Per our discussion, Ti2AlTe has an ML-estimated bulk modulus of 86 GPa.

RT ML-estimated Vickers hardness of tetragonal Nb4.47V0.3Te4 (I4/m, #87): 3.57 GPa

H6C2SeOBr1.2Cl0.8 has an ML-estimated forbidden gap of 3.75 eV.

Here we consider CsAl0.36W1.64O6, which has an ML-estimated band gap of 3.70 electronvolts.

In the case of Na0.5GePb1.575Mg0.175S4, the room-temperature ML-estimated band gap energy is 1.90 eV.

The ML-estimated linear expansion coefficient of CoGdO3 at room temperature is 11 10⁻⁶/K.

PdOsCr has an ML-estimated stiffness coefficient C11 of 368 GPa.

props['terbium sesquiselenide']['ML-estimated ΔH_f'] = '-2.1 eV/atom'

CsIn3Sb2S10 is characterized by an ML-estimated band gap of 2.2 eV.

Input parameters for triclinic NbH7C9I2 (P-1, #2): ML-estimated volume per atom = 15.8 Å³

Moreover, Ni2TmP2C has an ML-estimated Debye temperature of 410 K.

material=Os2Pt3, property=ML-estimated polycrystalline bulk modulus, value=333 GPa